Estimates for ideal, clean interfaces

Within estimated r2SCAN+rVV10, I41md NbAs(001) on R-3m RbSmSe2(10-11) (remark: this method failed a lab check: work of separation) is found to have a work per unit area to separate the interface into two free surfaces of 1.27 J/m².
Within estimated r2SCAN+rVV10, monoclinic CoGe(100) deposited on trigonal Ti6O(0001) is found to have a work per unit area to separate the interface into two free surfaces of 4.46 J/m².
Within estimated r2SCAN+rVV10, hexagonal Hf2S(0001) deposited on monoclinic TaAs2(20-1) is found to have a work per unit area to separate the interface into two free surfaces of 3.96 J/m².
the La(001)/Al2SiO5(001) interface was studied in estimated r2SCAN+rVV10 (remark: this method failed a lab check: a work of adhesion's change between two substrates), where its reversible work per unit area to separate the interface into two free surfaces equals 1.84 J/m².
the Pb(111)/BaO(110) interface was studied in estimated r2SCAN+rVV10 (remark: this method failed a lab check: a work of adhesion's change between two substrates), where its reversible work per unit area to separate the interface into two free surfaces equals 0.84 J/m².
Fd-3m ZrW2(100) on F-43m BP(110) was studied in estimated r2SCAN+rVV10 (remark: this method failed a lab check: work of separation), where its work per unit area to separate the interface into two free surfaces equals 3.33 J/m².
Within estimated r2SCAN+rVV10, Pm-3m PaIr3(100) on F-43m BN(100) (remark: this method failed a lab check: work of separation) is found to have a work per unit area to separate the interface into two free surfaces of 3.3 J/m².
orthorhombic YGe(111) deposited on cubic VN(100) was studied in estimated r2SCAN+rVV10, where its work per unit area to separate the interface into two free surfaces equals 1.59 J/m².
I4/m Ti5Te4(100) on R-3m RbLuO2(10-14) was studied in estimated r2SCAN+rVV10 (remark: this method failed a lab check: work of separation), where its work per unit area to separate the interface into two free surfaces equals 0.27 J/m².
cubic YB12(100) deposited on hexagonal Ta4AlC3(0001) was studied in estimated r2SCAN+rVV10, where its work per unit area to separate the interface into two free surfaces equals 4.94 J/m².
cubic HfC(100) deposited on tetragonal InBi(001) was studied in estimated r2SCAN+rVV10, where its work per unit area to separate the interface into two free surfaces equals 0.71 J/m².
Within estimated r2SCAN+rVV10, hexagonal InN(10-10) deposited on cubic MnO(100) is found to have a work per unit area to separate the interface into two free surfaces of 1.22 J/m².
Within estimated r2SCAN+rVV10, cubic TiN(100) deposited on β-ThCl4(001) (remark: this method failed a lab check: work of separation) is found to have a work per unit area to separate the interface into two free surfaces of 0.66 J/m².
Pm-3m TmTl(110) on P-3c1 Mg4Nb2O9(0001) was studied in estimated r2SCAN+rVV10 (remark: this method failed a lab check: work of separation), where its work per unit area to separate the interface into two free surfaces equals 1.38 J/m².
Within estimated r2SCAN+rVV10, tetragonal Pt2Si(112) deposited on orthorhombic CrB(111) is found to have a work per unit area to separate the interface into two free surfaces of 3.17 J/m².
Within estimated r2SCAN+rVV10, bct In(001) deposited on hexagonal YCuO2(10-10) (remark: this method failed a lab check: work of separation) is found to have a work per unit area to separate the interface into two free surfaces of 0.69 J/m².
Within estimated r2SCAN+rVV10, the Sr(111)/Si-terminated CoSi(111) interface (remark: this method has passed no lab check, and failed one on pairs that react) is found to have a reversible work per unit area to separate the interface into two free surfaces of 2.49 J/m².
P21/c Ca3WO6(010) on Pnma LaCrO3(100) was studied in estimated r2SCAN+rVV10, where its work per unit area to separate the interface into two free surfaces equals 2.98 J/m².
Fddd TiGe2(001) on P63mc ZnO(0001)B was studied in estimated r2SCAN+rVV10 (remark: this method failed a lab check: work of separation), where its work per unit area to separate the interface into two free surfaces equals 1.87 J/m².
Within estimated r2SCAN+rVV10, β-Ta2N(10-10) deposited on cubic MgAu(100) is found to have a work per unit area to separate the interface into two free surfaces of 2.75 J/m².
Within estimated r2SCAN+rVV10, D88 Ti5Si3(0001) deposited on t-ZrO2(101) (remark: this method failed a lab check: work of separation) is found to have a work per unit area to separate the interface into two free surfaces of 1.99 J/m².
Within estimated r2SCAN+rVV10, Fe2P-type Pd2Si(0001) deposited on tetragonal WSi2(101) is found to have a work per unit area to separate the interface into two free surfaces of 3.14 J/m².
A15 Nb3Te(111) deposited on cubic TiRu(100) was studied in estimated r2SCAN+rVV10, where its work per unit area to separate the interface into two free surfaces equals 4.64 J/m².
Within estimated r2SCAN+rVV10, L12 TmIn3(110) deposited on spinel Ag2MoO4(110) (remark: this method failed a lab check: work of separation) is found to have a work per unit area to separate the interface into two free surfaces of 2.37 J/m².
Within estimated r2SCAN+rVV10, rhombohedral SnSb2Te4(0001) deposited on cubic BeSe(111)A is found to have a work per unit area to separate the interface into two free surfaces of 0.27 J/m².
Within estimated r2SCAN+rVV10, cubic ZrN(100) deposited on antifluorite Ir2P(100) is found to have a work per unit area to separate the interface into two free surfaces of 3.94 J/m².
tetragonal SrGa4(112) deposited on NaCl-type HoAs(100) was studied in estimated r2SCAN+rVV10, where its work per unit area to separate the interface into two free surfaces equals 1.08 J/m².
cubic Laves phase NdMg2(110) deposited on tetragonal CoSn2(101) was studied in estimated r2SCAN+rVV10, where its work per unit area to separate the interface into two free surfaces equals 2.21 J/m².
Within estimated r2SCAN+rVV10, Pnma SrSnO3(001) on Fm-3m Mg2Si(110) is found to have a work per unit area to separate the interface into two free surfaces of 1.89 J/m².
P6/mmm ThIr5(0001) on R-3m Ba3Nb2O8(0001) was studied in estimated r2SCAN+rVV10 (remark: this method failed a lab check: work of separation), where its work per unit area to separate the interface into two free surfaces equals 0.72 J/m².
hexagonal Re(10-10) deposited on hexagonal AuSn(10-11) was studied in estimated r2SCAN+rVV10, where its work per unit area to separate the interface into two free surfaces equals 2.78 J/m².
cubic Bi2Sn2O7(110) deposited on cubic ScNiSb(110) was studied in estimated r2SCAN+rVV10, where its work per unit area to separate the interface into two free surfaces equals 1.54 J/m².